A fitted model's guesses:

Formula & Theory & Remark & Φ$_{Bn}$ [eV] \\
\hline
Pd(110)/ML arsenene junction & ML-r²SCAN+rVV10 with HSE06 band edges & this method failed a lab check & 1.0 \\
monolayer α-In2Se3 (tetrahedral In down) on ZrTe2 & ML-r²SCAN+rVV10 with HSE06 band edges & this method failed a lab check & 1.0 \\
monolayer MoSSe (S side down) on PtTe & ML-r²SCAN+rVV10 with HSE06 band edges & this method failed a lab check & 0.6 \\
ZrSiSe/ML PtS$_{2}$ junction & ML-r²SCAN+rVV10 with HSE06 band edges & this method failed a lab check & 0.8 \\